Surrogate-model predictions for materials that may not exist.

With ML-r²SCAN+rVV10, we obtain for orthorhombic Gd3GaO6(110) deposited on perovskite NdGaO3(100) (remark: this method failed a lab check) a work of separation W_sep of 1.8 J/m^2.
With ML-r²SCAN, we obtain for the GdSi2/CdTe(110) interface an interfacial energy γ of -0.4 J/m^2.